A Nb atom occupying a Zr lattice site in monoclinic zirconium oxide (ZrO2) (P2_1/c, No. 14) was studied in ML-PBE0 (remark: further charges may be stable), where its acceptor ionization energy (0/−) equals 4.66 eV. a Nb3Al2C(100)/cubic ZnS(110) Schottky contact was studied in ML-r²SCAN+rVV10 with HSE06 band edges (remark: this method failed a lab check), where its Schottky barrier Φ_n equals 1.35 eV. Within ML-r²SCAN+rVV10, La and Ir on each other's sites in LaIr3 (R-3m) (charge: 0) is found to have a total energy change on exchanging the positions of two nearby atoms of 3.31 eV. rhombohedral BeO4SiZn (R3c, No. 161) was studied in ML-HSE, where its estimated energy band gap equals 5.79 eV. the AlPSb (Sb fraction 0.5)–CdSSe (Se fraction 0.25) heterointerface, (110) orientation, at the in-plane lattice constant of InP was studied in ML-HSE06 + spin-orbit coupling (remark: this method failed a lab check), where its valence band offset of AlP0.5Sb0.5 with respect to CdS0.75Se0.25 equals 1.24 eV. Within ML-r²SCAN, monoclinic calcium scandium gallium germanide (CaScGaGe2) (C2/m, No. 12) is found to have a rigidity modulus of 40.2 GPa. AlCl3 (P63/m) was studied in ML-r²SCAN and r²SCAN+rVV10, where its ε_∞ equals 2.85. Ti5Ga5IrW2 (Immm) was studied in ML-r²SCAN, where its formation energy per atom equals -0.45 eV atom⁻¹. monoclinic intermetallic Sr4Mg2Al3In3 (Pm, No. 6) was studied in ML-r²SCAN, where its estimated energy band gap equals 0.00 eV. Within ML-r²SCAN+rVV10, the ML WSSe (S side down)/Os(0001) interface is found to have an unrelaxed work of separation W_sep of 1.36 J/m². rhombohedral silver chromium oxide (Ag6CrO6) (R-3, No. 148) was studied in ML-r²SCAN, where its m_h* equals 1.83 m₀. SiNb2O4 (P21/c) was studied in ML-r²SCAN, where its estimated energy band gap equals 0.00 eV. Within ML-r²SCAN+rVV10, KDyS2(10-14) deposited on Ba2CaWO6(110) (remark: this method failed a lab check) is found to have an interfacial work of separation of 1.28 J/m². Ca3Al2Zn3 (Cmcm) was studied in ML-r²SCAN, where its plasma frequency equals 3.40 eV. Within ML-r²SCAN+rVV10 with HSE06 band edges, P-3m1 Ta2C(10-10) on P-4m2 Ga2AsP(100) [zincblende (110)] (remark: this method failed a lab check) is found to have a Schottky barrier Φ_n of 0.98 eV. The (11-20) surface of trigonal copper platinum telluride (CuPt2Te6) (P-31m, No. 162) was studied in ML-r²SCAN, where its E_surf equals 0.44 J/m². Within ML-r²SCAN+rVV10, orthorhombic cesium lithium tantalum selenide (Cs2LiTaSe4) (Fddd, No. 70) is found to have an estimated energy band gap of 2.57 eV. Within ML-r²SCAN+rVV10, orthorhombic indium cobalt bismuth sulfide (In2Co3Bi3S12) (Cmc2_1, No. 36) (at 300 K) is found to have an isotopically pure κ_ph of 1.30 W/m·K. orthorhombic terbium hafnium oxide (Tb2HfO5) (Cmcm, No. 63) was studied in ML-r²SCAN, quasi-harmonic to first order, where its average linear CTE at 300 K (r2SCAN) equals 3.8 10⁻⁶/K. Within ML-r²SCAN, a dilute Nb dopant in bcc W is found to have an enthalpy of dissolution of the solute from its elemental form of -0.31 eV. Within ML-r²SCAN, the (111) surface of monoclinic tungsten molybdenum nitride (WMo2N6) (Pm, No. 6) is found to have a work function φ of 5.26 eV. Within an ML model of a dielectric-dependent hybrid + spin-orbit coupling, the β-Al1.25In0.5Ga0.25O3–β-Al1.25In0.25Ga0.5O3 heterointerface, (−201) orientation, at the in-plane lattice constant of β-Al1.25Ga0.75O3 (remark: this method failed a lab check) is found to have a conduction band offset of β-Al1.25In0.25Ga0.5O3 with respect to β-Al1.25In0.5Ga0.25O3 of 0.22 eV. rhombohedral Ca2N20Sc10Y3Zr5 (R3m, No. 160) was studied in ML-r²SCAN, where its formation energy per atom equals -2.03 eV atom⁻¹. Na vacancy migration in monoclinic sodium scandium titanium sulfide (Na2ScTiS4) (P2/m, No. 10) (ion charge: 1, path: the easiest) was studied in ML-HSE06 on a learned potential's paths, where its diffusion barrier equals 0.61 eV.